# Output of a DFT surrogate for known or invented materials (not calculations)

[ML-r²SCAN] Pd2Ba3O9 (space group R-3m, #166), neutral missing O atom: vacancy-induced change in total magnetic moment = -0.112 Bohr magnetons
[ML-r²SCAN] Ba4Pt6FeHf5Sb2 (space group C2, #5), neutral missing Ba atom: vacancy-induced change in total magnetic moment = 0.005 Bohr magnetons
[ML-HSE] ZnLiKSe2 (space group I-4m2, #119), neutral missing Se atom: vacancy-induced change in total magnetic moment = 0.003 Bohr magnetons
[ML-r²SCAN] TaGaCa2O6 (space group Fm-3m, #225), neutral missing O atom: vacancy-induced change in total magnetic moment = 0.000 Bohr magnetons